Estimates from a network trained on simulations.

Within ML-r2SCAN+rVV10, amorphous Si14Sb3Se83 (remark: a learned potential made the glass) is found to have an energy of formation from the elements of -0.13 eV atom⁻¹.